Estimates only: a machine-learned model predicted what each named method would give, and no value below is a calculation or measurement. Some random noise has been added.

Estimated r2SCAN+rVV10 work of adhesion (energy per area to part the interface into relaxed surfaces, leaving the impurity where the energy is lower) for Au (111) deposited over B at a coverage of 2/3 ML on Mo-terminated Mo2B (001) (remark: this method has passed no lab check, and failed one on pairs that react): 2.71 J/m2.
This section concerns Ru (0001) on α-cristobalite-structured SiO2 (101) with 6.1 atoms/nm² of C between them (remark: this method failed a lab check: a work of adhesion's change between two substrates), whose relaxed interfacial work of separation in estimated r2SCAN+rVV10 is 0.59 J/m2.
Here the relaxed adhesion energy (work per area to split the interface, minimized over which surface keeps the impurity) for Cr (110) on TiB (210) with Al impurities at 1.3e15 cm⁻² between them (remark: not checked against measurements) is given by estimated r2SCAN as about 3.46 J/m2.
In the estimated r2SCAN description of the Ce (001)-on-Ta2C (01-12) interface carrying an amount of C equivalent to 1/3 ML (remark: not checked against measurements), the separation energy per unit area (after relaxation, impurity kept on the side that minimizes the energy) is about 3.35 J/m2.
With the estimated r2SCAN functional, the relaxed adhesion energy (work per area to split the interface, minimized over which surface keeps the impurity) for Re (0001) in contact with Hf-terminated SrHfO3 (010) across an interface containing a sheet density of 1.1e15 S atoms per cm² (remark: not checked against measurements) works out to 0.3 J/m2.
In the case of an overlayer of Nb (110) on Ti2N (111) with a sheet density of 9.3e14 F atoms per cm² at the buried interface (remark: this method has passed no lab check, and failed one on pairs that react), the relaxed adhesion energy (work per area to split the interface, minimized over which surface keeps the impurity) from estimated r2SCAN+rVV10 is 0.79 J/m2.
As for Cu (111) in contact with Nb2C (01-11) across an interface containing N at 0.17 monolayer coverage (remark: this method has passed no lab check, and failed one on pairs that react), the film-substrate work of separation (including relaxation, with the impurity remaining on the surface where it is more stable) with estimated r2SCAN+rVV10 comes out at 1.98 J/m2.
For reference, the estimated r2SCAN interfacial work of separation for the In (101)-on-rock salt-structured TaN (110) interface carrying 7.3 atoms of C per square nanometre (remark: not checked against measurements) is about 1.52 J/m2.
For the separation energy per unit area (after relaxation, impurity kept on the side that minimizes the energy) of the Ag (111)/Ta-terminated tungsten carbide-structured TaN (10-12) interface with 0.83 ML of O (remark: this method has passed no lab check, and failed one on pairs that react), estimated r2SCAN+rVV10 yields 0.37 J/m2.
